Surrogate-model predictions

{"compound": "monoclinic Pt5Se4 (001) on cubic K2Pt (111)", "method": "surrogate r2SCAN+rVV10", "remark": "this method failed a lab check: work of separation", "work of interfacial separation [J/m²]": 0.74}
{"compound": "orthorhombic YSi (001) on tetragonal Nb3Si (100)", "method": "surrogate r2SCAN+rVV10", "work of interfacial separation [J/m²]": 2.9}
{"compound": "Fm-3m Na2O(111) on P21/c GeS2(001)", "method": "surrogate r2SCAN+rVV10", "work of interfacial separation [J/m²]": 0.31}
{"compound": "cubic GeTe (100) on cubic BaO (100)", "method": "surrogate r2SCAN+rVV10", "work of interfacial separation [J/m²]": 0.59}
{"compound": "hexagonal NiSb (10-11) on tetragonal LaCuOSe (102)", "method": "surrogate r2SCAN+rVV10", "remark": "this method failed a lab check: work of separation", "work of interfacial separation [J/m²]": 1.41}
{"compound": "cubic LiI (111) on rhombohedral RbTmO2 (10-14)", "method": "surrogate r2SCAN+rVV10", "work of interfacial separation [J/m²]": 0.74}
{"compound": "cubic Pd3Sn (110) on orthorhombic NiSi (001)", "method": "surrogate r2SCAN+rVV10", "work of interfacial separation [J/m²]": 3.63}
{"compound": "tetragonal RbN3 (001) on cubic Li2Se (110)", "method": "surrogate r2SCAN+rVV10", "work of interfacial separation [J/m²]": 0.64}
{"compound": "hexagonal Zr2InN (0001) on cubic YbHg (110)", "method": "surrogate r2SCAN+rVV10", "work of interfacial separation [J/m²]": 2.54}
{"compound": "cubic LuMg (100) on cubic ZrRu (100)", "method": "surrogate r2SCAN+rVV10", "work of interfacial separation [J/m²]": 4.59}
{"compound": "orthorhombic HfGe2 (010) on trigonal HfS2 (0001)", "method": "surrogate r2SCAN+rVV10", "remark": "this method failed a lab check: work of separation", "work of interfacial separation [J/m²]": 0.98}
{"compound": "Pm-3m NdCd(100) on P4/mmm CoPt(100)", "method": "surrogate r2SCAN+rVV10", "work of interfacial separation [J/m²]": 4.39}
{"compound": "Ta(110) on HfSi(210) (FeB structure)", "method": "surrogate r2SCAN+rVV10", "remark": "this method has passed no lab check, and failed one on pairs that react", "work of separation (WoS) [J/m²]": 4}
{"compound": "R3m Sb2TeSe2(0001) on Ibam Ba2ZnSb2(110)", "method": "surrogate r2SCAN+rVV10", "work of interfacial separation [J/m²]": 0.39}
{"compound": "tetragonal WSi2 (001) on orthorhombic SrCO3 (101)", "method": "surrogate r2SCAN+rVV10", "remark": "this method failed a lab check: work of separation", "work of interfacial separation [J/m²]": 0.64}
{"compound": "Pm-3m Ni3Si(100) on Fm-3m HoTe(100)", "method": "surrogate r2SCAN+rVV10", "work of interfacial separation [J/m²]": 2.54}
{"compound": "Fm-3m Co(110) on Fm-3m KH(110)", "method": "surrogate r2SCAN+rVV10", "remark": "this method failed a lab check: work of separation", "work of interfacial separation [J/m²]": 1.26}
{"compound": "Fm-3m LaTe(100) on Fd-3m LaMg2(110)", "method": "surrogate r2SCAN+rVV10", "work of interfacial separation [J/m²]": 1.05}
{"compound": "orthorhombic Cu3Sn (001) on orthorhombic Al2TiO5 (011)", "method": "surrogate r2SCAN+rVV10", "remark": "this method failed a lab check: work of separation", "work of interfacial separation [J/m²]": 0.37}
{"compound": "cubic ScPt (110) on rhombohedral NaInSe2 (10-14)", "method": "surrogate r2SCAN+rVV10", "remark": "this method failed a lab check: work of separation", "work of interfacial separation [J/m²]": 1.22}
{"compound": "hexagonal Zr (0001) on trigonal ZrTe2 (0001)", "method": "surrogate r2SCAN+rVV10", "work of interfacial separation [J/m²]": 1.85}
{"compound": "cubic AuZn (110) on hexagonal Ti3Al (10-10)", "method": "surrogate r2SCAN+rVV10", "work of interfacial separation [J/m²]": 3.34}
{"compound": "orthorhombic ScSi (010) on tetragonal Zr2Si (101)", "method": "surrogate r2SCAN+rVV10", "work of interfacial separation [J/m²]": 2.29}
{"compound": "hexagonal LiPd (10-10) on tetragonal Ni2B (110)", "method": "surrogate r2SCAN+rVV10", "work of interfacial separation [J/m²]": 3.22}
{"compound": "orthorhombic BaAg2 (011) on SnSe (100) (Pnma)", "method": "surrogate r2SCAN+rVV10", "remark": "this method failed a lab check: work of separation", "work of interfacial separation [J/m²]": 0.87}
{"compound": "R-3m B6As(0001) on P-3m1 CaMg2N2(0001)", "method": "surrogate r2SCAN+rVV10", "work of interfacial separation [J/m²]": 1.91}
{"compound": "trigonal Se (10-10) on tetragonal CuBS2 (101)", "method": "surrogate r2SCAN+rVV10", "work of interfacial separation [J/m²]": 0.62}
{"compound": "Pm-3n W(110) on Im-3m Cs(110)", "method": "surrogate r2SCAN+rVV10", "work of interfacial separation [J/m²]": 0.98}
{"compound": "hexagonal SrPd5 (10-10) on cubic RbF (100)", "method": "surrogate r2SCAN+rVV10", "remark": "this method failed a lab check: work of separation", "work of interfacial separation [J/m²]": 0.46}
{"compound": "Pm-3m SrZrO3(100) on I4/m Ba2CaWO6(001)", "method": "surrogate r2SCAN+rVV10", "work of interfacial separation [J/m²]": 2.69}
{"compound": "R-3c LaCuO3(11-20) on F-43m HfPdSn(110)", "method": "surrogate r2SCAN+rVV10", "remark": "this method failed a lab check: work of separation", "work of interfacial separation [J/m²]": 3.91}
{"compound": "cubic NiAl (110) on hexagonal TaS2 (0001)", "method": "surrogate r2SCAN+rVV10", "work of interfacial separation [J/m²]": 1.37}